None of the values below was calculated or measured; each is a machine-learned estimate of what the named method would yield. Some random noise has been added.

In ML-r2SCAN, the relaxed interfacial work of separation associated with In (101) bonded to Nb-terminated 211 MAX-structured Nb₂AlC (0001) with 4.0 Ti atoms per square nanometre in between (remark: not checked against measurements) is 3.2 J/m².
Q: What is the ML-HSE06 binding energy (positive if they attract) (between neutral defects) for F on Ge's site next to interstitial Li in diamond-cubic Ge (Fd-3m)? A: 2.07 eV.
Our ML-r2SCAN estimate of the relaxed separation energy per unit area for the TiN (001)/molybdenum disilicide-structured WSi₂ (001) stack with N at 12.2 atoms per nm² between the layers (remark: not checked against measurements) is 0.15 J/m².
The predicted interfacial work of separation for the Al (001)/B-terminated aluminium diboride-structured AlB₂ (0001) stack with an amount of H equivalent to 0.82 ML between the layers (remark: not checked against measurements), using ML-r2SCAN, is about 1.0 J/m².
With exchange and correlation described by ML-r2SCAN, the segregation energy (best interface site versus semiconductor bulk, negative values favour pile-up) for the Hf₅Ge₃/Si (100) interface with an extra Zr atom between lattice sites (remark: an idealized interface) is about -3.94 eV.
If ML-r2SCAN is used for the Ta interstitial sitting between the PdGe film and the Ge (111) surface (remark: an idealized interface), the resulting dopant segregation energy is -2.1 eV.
ML-r2SCAN+rVV10 puts the work of separation after relaxation for W (110) bonded to B-terminated aluminium diboride-structured HfB₂ (0001) with C at 5.9 atoms per nm² in between (remark: this method has passed no lab check, and failed one on pairs that react) at about 3.91 J/m².
In this work, the film-substrate work of separation (including relaxation, with the impurity remaining on the surface where it is more stable) for the K (110)/C-terminated ζ-Fe2N-structured W₂C (110) interface after the addition of H at a dose of 1.4e15 cm^-2 (remark: not checked against measurements) at the ML-r2SCAN level is 1.4 J/m².
Note that the ML-HSE06 association energy for neutral pair from neutral constituents (energy released on pairing) for Br on Ge's site next to Cr on Si's site in zinc-blende SiGe (F-43m, an ordered alloy) is 2.0 eV.
In the ML-HSE06 description of Ba on Zr's site next to interstitial F in monoclinic ZrO2 (P21/c), the binding energy (positive if they attract) (between neutral defects) is 0.46 eV.
